Rough figures, taken from calculations and perturbed at random

approximate HSE06 gives Al on Hf's site next to Zr on Hf's site in monoclinic HfO2 (P21/c) a pairing energy ((Al_Hf-Zr_Hf) (q = -1) from Al_Hf (q = -1) + Zr_Hf (q = 0), positive if bound) of -0.05 eV. approximate HSE06 gives the Al_Si–O_C center in 3C-SiC a pairing energy ((Al_Si-O_C) (q = +1) from Al_Si (q = -1) + O_C (q = +2), positive if bound) of 1.88 eV. approximate HSE06 predicts that the As_N–C_Ga center in wurtzite GaN (No. 186) (remark: As_N–C_Ga(+1) can rearrange into a lower defect; As_N–C_Ga can rearrange into a lower defect) has a pairing energy (Fermi level in the middle of the gap, positive if bound) of 1.75 eV. approximate HSE06 predicts that the As_Si–Mg_Si center in alpha-quartz SiO2 (No. 154) (remark: the host may rearrange around As_Si–Mg_Si(+1); the host may rearrange around Mg_Si(0)) has a pairing energy ((As_Si-Mg_Si) (q = +1) from As_Si (q = +1) + Mg_Si (q = 0), positive if bound) of 1.08 eV. approximate HSE06 gives Ca on Al's site next to Si on Al's site in alpha-Al2O3 (R-3c) an ε(+2/+1) − Ev of 0.4 eV.